Please note that all values here are machine-learned estimates of the indicated method's results, not actual calculations or measurements. Some random noise has been added.

Next is Be substituting for Si located at the SiGe (110)/Sc$_{3}$Si$_{5}$ (AlB2 type with ordered vacancies) boundary (remark: an idealized interface), where estimated r²SCAN puts the segregation energy at -1.7 eV.
For one Zr atom in an interstitial position attached to the vacancy-centred Ge4V cluster in elemental silicon, the capture energy (drop in energy on adding one neutral interstitial to the neutral cluster) at the estimated HSE level of theory is about 3.2 eV.
Modelling the tungsten–cobalt complex (W_i–Co_Si) in zircon-type ZrSiO4 with estimated HSE, one finds that the E_bind (energy released on pairing) for neutral pair from neutral constituents is 7.2 eV.
The association energy (energy released on pairing, with all species neutral) that estimated HSE assigns to MoTe$_{2}$ monolayer containing the Mo monovacancy and F occupying one Mo site as nearest neighbours is 1.5 eV.
The estimated r²SCAN result for the dopant segregation energy (best interface site relative to the semiconductor interior, negative if the interface is preferred) of one H atom in an interstitial position in the interfacial region of LaGe/Si (110) (remark: an idealized interface) is -1.37 eV.
When an interstitial Pt atom at the interface that Si (100) forms with Re$_{2}$P (remark: an idealized interface) is treated with estimated r²SCAN, the segregation energy (best interface site versus semiconductor bulk, negative values favour pile-up) is -2.1 eV.
Estimated r2SCAN+rVV10 | WO$_{2}$ (100) covered first with 5.4e14 atoms/cm² of F and then with CuPd (110) (remark: this method has passed no lab check, and failed one on pairs that react) | work of separation (relaxed separated slabs minus the joined interface, per unit area, with the impurity on its preferred side) | 0.57 J/m^2
For the pairing energy (neutral pair from neutral constituents, positive if bound) of a chlorine–sodium defect pair (Cl_{O}–Naᵢ) in N₂OSi₂ (Cmc2₁, No. 36), estimated HSE yields 0.1 eV.
For interstitial Hf at the a-Lu$_{0.8}$Nb$_{0.2}$O$_{1.7}$/Ge (100) interface (remark: an idealized interface; a learned potential made the glass), the interface segregation energy at the estimated r²SCAN level of theory is -5.9 eV.
For a P_O-v_O pair in α-quartz GeO2 (P3121, trigonal), the pair binding energy (neutral pair from neutral constituents, positive = bound) expected from estimated HSE is about 1.92 eV.
Here the segregation energy per dopant atom for substitutional As on the Si site at the interface of ScB$_{12}$ on Si (100) (remark: an idealized interface) is given by estimated r²SCAN as -0.8 eV.
Turning to the Ba-Cr pair (Ba$_\text{Ga}$–Cr$_\text{Ga}$) in GaN, the estimated HSE binding energy (positive if they attract) (between neutral defects) amounts to about 1.4 eV.
Here the binding energy of the complex (energy released on pairing) for neutral pair from neutral constituents for interstitial Li next to interstitial Ni in ceria (CeO2) (Fm-3m) is given by estimated HSE as 1.23 eV.
For the AgMg (110)/ScB$_{2}$ (10$\bar{1}$1) interface with 2.4 Cl atoms per square nanometre (remark: this method has passed no lab check, and failed one on pairs that react), the relaxed film-substrate work of separation at the estimated r2SCAN+rVV10 level of theory is 1.4 J/m^2.
The short answer is that the estimated r²SCAN relaxed work of separation (cost per unit area of detaching the film, with the impurity on the more favourable face) for tetragonal zirconia-type HfO$_{2}$ (101) covered first with N at a coverage of 1/4 ML and then with Ta (110) (remark: not checked against measurements) is 1.7 J/m^2.
Q: What is the estimated r²SCAN segregation energy (best interface site versus semiconductor bulk, negative values favour pile-up) for the Sb-on-Si substitution at the interface between ScGa and SiGe (110) (remark: an idealized interface)? A: -1.06 eV.
